Rough figures, taken from calculations and perturbed at random.

We consider a complex of substitutional Cl on the O site and an O self-interstitial in monoclinic ZrO2 (P21/c, no. 14), for which the approximate DFT-r2SCAN (-/2-) charge transition level above the VBM is about 4.5 eV.
In the case of Zn substituting for Ge or Si at the Si0.5Ge0.5/Si(110) heterointerface (2D concentration of 0.6×10¹⁴ atoms per cm²) (remark: the alloy is an ordered stand-in), the E_seg (relative to bulk Si0.5Ge0.5) from approximate DFT-r2SCAN is about 0.01 eV.
The value we adopt for the approximate DFT-HSE06 binding energy (positive means attraction) for (La_Hf–H_i)²⁻ from La_Hf⁻ + H_i⁻ of a complex of substitutional La on the Hf site and an interstitial H atom in monoclinic HfO2 is about 0.61 eV.
The unrelaxed separation energy per unit area that approximate r2SCAN+rVV10 assigns to monolayer GeS on AuIn2(111) is about 1.1 J m⁻².
Based on approximate DFT-r2SCAN, the strongest segregation energy for bismuth in molybdenum at 450 K is estimated at about -2.18 eV.
Evaluating the metastable (6+/5+) charge transition level below the CBM for a complex of substitutional S on the O site and substitutional Si on the Hf site in monoclinic HfO2 (P21/c, no. 14) (remark: a level of S_O–Si_Hf may be missing) with approximate DFT-HSE06 gives about 4.76 eV.
At the approximate DFT-HSE06 level, the metastable (2+/+) charge transition level above the VBM for a complex of substitutional F on the O site and substitutional Si on the Sc site in C-type Sc2O3 is about 5.0 eV.
For C substituting for Ge or Si at the Si0.75Ge0.25/Si(001) heterointerface (2D concentration of 0.42×10¹⁴ atoms per cm²) (remark: the alloy is an ordered stand-in), the approximate DFT-r2SCAN E_seg (relative to bulk Si0.75Ge0.25) is -0.07 eV.
The E_rel (Si site, Si0.75Ge0.25 interior, main interface site = 0) that approximate DFT-r2SCAN assigns to Pb substituting for Ge or Si at the Si/Si0.75Ge0.25(001) interface (2D concentration of 1.66×10¹⁴ atoms per cm²) (remark: the alloy is an ordered stand-in) is about -0.03 eV.
Based on approximate r2SCAN+rVV10 with HSE06 band edges, the conduction band discontinuity ΔEc (positive if higher in OsSi) for P213 OsSi(100) on Fddd RuAl2(111) is estimated at -0.3 eV.
With exchange and correlation described by approximate DFT-r2SCAN, the impurity energy in bulk germanium relative to bulk silicon for C in place of Ge or Si at the interface of Ge on Si(001) (1.69×10¹⁴ per cm²) is 0.29 eV.
Method: approximate DFT-HSE06; property: binding energy (positive means attraction) for neutral defects; structure: a complex of substitutional Sn on the Si site and substitutional Zr on the Si site in quartz (SiO2) (P3221, no. 154); value: -0.5 eV.
The table lists the approximate r2SCAN+rVV10 with HSE06 band edges conduction band discontinuity ΔEc (positive if higher in MoSeS) for a MoSeS/HfSeS van der Waals heterostructure as about 0.32 eV.
In the approximate DFT-HSE06 description of Al0.25Ga0.75As on (001) GaAs with Se substitution for As at the interface (2D concentration of 1.56×10¹⁴ atoms per cm²), the E_seg (relative to bulk GaAs) is about 0.0 eV.
With approximate r2SCAN+rVV10, the ideal work of separation (W_sep) for CrB-type NiB(111)/rhombohedral CuInO2(01-12) (remark: this method failed a lab check: work of separation) is about 1.7 J m⁻².
Next is Sb replacing Ge or Si at the interface between Ge and the Si(001) substrate (2D concentration of 1.69×10¹⁴ atoms per cm²), where approximate DFT-HSE06 puts the segregation energy from bulk Si at 0.05 eV.
For the conduction band discontinuity ΔEc (positive if higher in AlAs0.375P0.625) of the interface of AlAs with AlAsP (62.5% P), coherently strained to (001)-oriented GaAs, approximate HSE06+SOC yields about 0.05 eV.
